Estimates for ideal, clean interfaces

AgMg(110) on TaN-ended TaN(10−11) (tungsten carbide structure); surrogate r2SCAN+rVV10 (remark: this method has passed no lab check, and failed one on pairs that react); work of separation 2.39 J m⁻²
cubic YH2(110)/zircon-type HfSiO4(101) junction; surrogate r2SCAN+rVV10 (remark: this method failed a lab check: work of separation); work of separation 2.14 J m⁻²